Surrogate-model predictions

When LiB<sub>3</sub>O<sub>5</sub>(210) covered by TiGe<sub>2</sub>(010) is calculated with ML-r2SCAN+rVV10 (remark: this method failed a lab check: work of separation), the work of separation is 0.72 J m-2.
When I-42m Cu2CdGeTe4(103) on R-3m NaRhO2(0001) is calculated with ML-r2SCAN+rVV10, the work of separation is 0.85 J m-2.
When AlN(0001)B covered by InN(0001)A is calculated with ML-r2SCAN+rVV10, the work of separation is 3.27 J m-2.
When CuAl(001) covered by Al(100) is calculated with ML-r2SCAN+rVV10, the work of separation is 3.1 J m-2.